None of the values below was calculated or measured; each is a machine-learned estimate of what the named method would yield. Some random noise has been added.

The ML-estimated HSE06 functional places the pair binding energy (neutral charge states, negative if unbound) for monolayer MoSe2 with the H-on-Se substitution sitting right next to a single Zn atom replacing Mo at 1.5 eV.
We report the ML-estimated HSE06 binding energy (energy released when two neutral defects form a neutral pair) for a defect pair in germanium with one N atom in an interstitial position next to substitutional Mg on the Ge site as 2.0 eV.
System: a film of Fe(110) on CuAl2-type Ni2B(101) with a sheet density of 1.3e15 Zr atoms per cm² at the interface (remark: this method has passed no lab check, and failed one on pairs that react); functional: ML-estimated r2SCAN+rVV10; work of separation (relaxed, with the impurity staying on whichever surface gives the lower energy): about 4.6 J/m2.
For an interstitial Ni atom next to substitutional P in Si (Fd-3m) (remark: all defects neutral), the binding energy at the ML-estimated HSE06 level of theory is 0.5 eV.
ML-estimated HSE06 defect-defect binding energy for the Mn_i defect immediately neighbouring Zr on the Si sublattice in SiGe (F-43m) (remark: all defects neutral): 1.0 eV.
Here the binding energy (neutral pair relative to its separate neutral parts, positive if bound) for C at an interstitial site and the Co_i defect side by side in Si (Fd-3m) is given by ML-estimated HSE06 as 1.8 eV.
Here the neutral complex binding energy for the nearest-neighbour pair of As on a host lattice site and a single Ti interstitial in silicon is given by ML-estimated HSE06 as 0.7 eV.
The ML-estimated HSE06 result for the neutral-pair binding energy of the nearest-neighbour configuration of N on the C sublattice and the Se_C substitutional defect in 4H-SiC is 1.8 eV.
When the CuAu(101)/WO2(100) (tugarinovite structure) interface after the addition of 10.8 atoms/nm² of Zr (remark: not checked against measurements) is treated with ML-estimated r2SCAN, the relaxed separation work is about 3.0 J/m2.
Within the ML-estimated HSE06 approximation, the pair binding energy (energy of the isolated neutral defects minus that of the neutral pair) for an extra Cu atom between lattice sites trapped at a vacancy on the O sublattice in HfSiO4 takes the value 3.27 eV.
Estimated relaxed work of separation (cost per unit area of detaching the film, with the impurity on the more favourable face) for the Ru(0001)/TiO2(110) (rutile structure) interface with an amount of N equivalent to 0.58 ML (remark: this method failed a lab check: a work of adhesion's change between two substrates) (ML-estimated r2SCAN+rVV10): 0.72 J/m².
If you need the neutral complex binding energy for a single Zr interstitial next to Bi occupying one Zr site in HfZrO4 (Pc), ML-estimated HSE06 gives 1.9 eV.
ML-estimated r2SCAN interfacial work of separation for a film of Au(001) on FeB-type TiSi(110) with Mn at 5.4 atoms per nm² at the interface (remark: not checked against measurements): 2.6 J/m².
Using ML-estimated HSE06, we find that the pair binding energy (energy of the isolated neutral defects minus that of the neutral pair) for the Ta interstitial adjacent to the Ti_i defect in Si is 1.2 eV.
ML-estimated r2SCAN puts the interfacial segregation energy (energy at the preferred interface site, taking the semiconductor interior as zero) for Zn at an interstitial site at the interface of Mo3Si on Si(110) (remark: an idealized interface) at -2.1 eV.
The ML-estimated r2SCAN number for the relaxed work of adhesion of a film of Au(111) on fluorite-type NiSi2(110) with 12.2 atoms of Al per square nanometre at the interface (remark: not checked against measurements) is 1.8 J/m2.
The table lists the ML-estimated r2SCAN+rVV10 interfacial work of separation for the Ru(0001)/TiO2(110) (rutile structure) interface after the addition of Al impurities at 2.6e14 cm⁻² (remark: this method failed a lab check: a work of adhesion's change between two substrates) as 1.8 J/m².
